Surrogate-model predictions

ML-predicted r2SCAN+rVV10 run on Pm-3m CsAu(110) on Fm-3m Rb2PtCl6(100) finished: interface separation energy = 0.53 J/m^2
ML-predicted r2SCAN+rVV10 run on Ta₂Ni (110)/Hf₂Si (101) finished: interface separation energy = 4.56 J/m^2
ML-predicted r2SCAN+rVV10 run on Im-3m W(110) on P21/c As2Se3(010) (remark: this method failed a lab check: work of separation) finished: interface separation energy = 2.38 J/m^2
ML-predicted r2SCAN+rVV10 run on MgCu₂ (111)/ErAs (100) finished: interface separation energy = 1.96 J/m^2
ML-predicted r2SCAN+rVV10 run on BaNbO₃ (100)/Ca₄P₂O (001) (remark: this method failed a lab check: work of separation) finished: interface separation energy = 1.19 J/m^2
ML-predicted r2SCAN+rVV10 run on CuZn (110) coating on ScN (001) (remark: this method failed its lab check) finished: work of interfacial separation per unit area = 1.24 J/m^2
ML-predicted r2SCAN+rVV10 run on TiO₂ (101) (P4₂/mnm)/BeO (0001)A finished: interface separation energy = 3.13 J/m^2
ML-predicted r2SCAN+rVV10 run on Li (110)/tetragonal GeO₂ (110) (remark: this method failed a lab check: work of separation) finished: interface separation energy = 2.36 J/m^2
ML-predicted r2SCAN+rVV10 run on P4/mmm TiAl(101) on P6/mmm BaAg5(0001) finished: interface separation energy = 2.61 J/m^2
ML-predicted r2SCAN+rVV10 run on HfH₂ (101)/ZrC (100) finished: interface separation energy = 2.1 J/m^2
ML-predicted r2SCAN+rVV10 run on Tl (0001) coating on LaAlO₃ (10−10) (remark: this method failed a lab check: a work of adhesion's change between two substrates) finished: work of interfacial separation per unit area = 0.52 J/m^2
ML-predicted r2SCAN+rVV10 run on Cu (111)/RbLaSe₂ (10-14) (remark: this method failed a lab check: work of separation) finished: interface separation energy = 0.87 J/m^2
ML-predicted r2SCAN+rVV10 run on NbAu₂ (10-10)/AlB2-type YSi₂ (10-10) finished: interface separation energy = 3.85 J/m^2
ML-predicted r2SCAN+rVV10 run on TaMoN (001)/Tl₂O (0001) (remark: this method failed a lab check: work of separation) finished: interface separation energy = 0.97 J/m^2
ML-predicted r2SCAN+rVV10 run on Ta (100)/Pr₂O₂Se (01-11) (remark: this method failed a lab check: work of separation) finished: interface separation energy = 1.88 J/m^2
ML-predicted r2SCAN+rVV10 run on P-31m Ta2N(0001) on Fm-3m CoSi2(110) finished: interface separation energy = 5.12 J/m^2
ML-predicted r2SCAN+rVV10 run on Al (110)/RbLaS₂ (10-11) (remark: this method failed a lab check: work of separation) finished: interface separation energy = 0.49 J/m^2
ML-predicted r2SCAN+rVV10 run on BaTe (100)/wurtzite CuI (11-20) finished: interface separation energy = 0.56 J/m^2
ML-predicted r2SCAN+rVV10 run on Ba₂In₂O₅ (100)/LiZnP (110) finished: interface separation energy = 1.85 J/m^2
ML-predicted r2SCAN+rVV10 run on Cu (111)/ThRh₃ (111) finished: interface separation energy = 3.33 J/m^2
ML-predicted r2SCAN+rVV10 run on Rh(001) on TaN-ended TaN(10−11) (tungsten carbide structure) (remark: this method has passed no lab check, and failed one on pairs that react) finished: work of interfacial separation per unit area = 4.37 J/m^2
ML-predicted r2SCAN+rVV10 run on NbAs (001)/ZnGeP₂ (100) (remark: this method failed a lab check: work of separation) finished: interface separation energy = 3.29 J/m^2
ML-predicted r2SCAN+rVV10 run on Ti (0001)/Nb₃Te (110) finished: interface separation energy = 4.7 J/m^2
ML-predicted r2SCAN+rVV10 run on Pm-3m NdB6(111) on P63/mmc BN(0001) (remark: this method failed a lab check: work of separation) finished: interface separation energy = 0.33 J/m^2